These calculated values have been blurred a little, so none is exact.

At the approximate DFT-r2SCAN level, the ε(2-/3-) − E_v for Si on Hf's site next to Ta on Hf's site in monoclinic HfO2 (P21/c) (remark: some electrons of Si_Hf–Ta_Hf(-2) may be the host's own; some electrons of Si_Hf–Ta_Hf(-3) may be the host's own) is about 4.92 eV.
We consider InAlP₂(110) with a CaGe overlayer (remark: this method failed its lab check), for which the approximate r2SCAN with HSE06 band edges Schottky barrier height for electrons is about 0.81 eV.
Applied to Be in place of Si at the interface of GaP on Si(001) (0.84×10¹⁴ per cm²), approximate DFT-r2SCAN gives the segregation energy from bulk Si as about -1.4 eV.
The approximate DFT-r2SCAN functional places the binding energy ((Al_Zr–Ti_Hf)[2-] formed from Al_Zr[1-] + Ti_Hf[1-], positive if bound) for a Ti substitutional on Hf adjacent to an Al substitutional on Zr in ordered Hf₀.₅Zr₀.₅O₂ (Pc, #7, atomically ordered alloy) at -0.36 eV.
The entry for the hexagonal praseodymium bromide (101̄1)/tetragonal barium orthostannate (001) heterointerface (remark: 4f levels left out) records the approximate r2SCAN+rVV10 with HSE06 band edges VBO (film relative to the substrate) as -2.48 eV.
The approximate DFT-r2SCAN functional places the E_seg,min for the Pt host with Al solute at T = 750 K at -0.56 eV.
The approximate DFT-r2SCAN result for the E_seg,min of the Rh host with W solute at T = 600 K is 0.0 eV.
